tetragonal MgSrAsF (P4/nmm), magnesium-on-strontium antisite by ML-r2SCAN with HSE06 band edges (remark: further charges may be stable) → (-/0) CTL above the VBM 2.38 eV
monoclinic ZnCa2Te3 (Cc), lithium-on-zinc substitution by ML-r2SCAN+rVV10 with HSE06 band edges (remark: further charges may be stable) → (-/0) CTL above the VBM 0.52 eV
orthorhombic SnInAuS3 (Cmcm), vacant sulfur site by ML-HSE06 (remark: further charges may be stable) → (-/0) CTL above the VBM 1.09 eV
antifluorite dimagnesium carbide, nickel-on-magnesium substitution by ML-HSE06 (remark: further charges may be stable) → (-/0) CTL above the VBM 0.80 eV
orthorhombic InK2RbAs2 (Pbcm), iron-on-indium substitution by ML-HSE06 (remark: further charges may be stable) → (-/0) CTL above the VBM 0.73 eV
hexagonal Mo3WSe4S4 (P-6m2), vacant molybdenum site by ML-HSE06 (remark: further charges may be stable) → (-/0) CTL above the VBM 0.67 eV
marcasite-type osmium ditelluride, nitrogen-on-tellurium substitution by ML-DD-RSH-CAM (remark: further charges may be stable) → (-/0) CTL above the VBM 0.65 eV
hexagonal GaIn7As8 (P-62m), tin-on-indium substitution by ML-r2SCAN with HSE06 band edges (remark: further charges may be stable) → (-/0) CTL above the VBM 0.86 eV
Tl2S (P63/mmc), Tl on S's site by ML-HSE06 (remark: further charges may be stable) → (-/0) CTL above the VBM 0.59 eV
Sr2TeSSb (Cmc21), C on S's site by ML-HSE06 (remark: further charges may be stable) → (-/0) CTL above the VBM 0.50 eV
triclinic calcium metasilicate (P-1), silicon self-interstitial by ML-HSE06 (remark: further charges may be stable) → (-/0) CTL above the VBM 5.01 eV
trigonal Al2GeSe4 (P-3m1), vacant germanium site by ML-DD-RSH-CAM (remark: further charges may be stable) → (-/0) CTL above the VBM 0.24 eV